ML estimates (not simulated directly).

Calculations on RhIn6Ag2 (Immm) with ML-r²SCAN yield an imaginary part of the interband dielectric function at 2 eV of 20.3.
Calculations on Mg4UPd15 (P4/mmm) with ML-r²SCAN yield an imaginary part of the interband dielectric function at 2 eV of 21.8.
With ML-r²SCAN, we obtain for Hf2Sn (I4/mcm) an imaginary part of the interband dielectric function at 2 eV of 17.6.
Calculations on ErCs3 (Pm-3m) with ML-r²SCAN yield an imaginary part of the interband dielectric function at 2 eV of 5.32.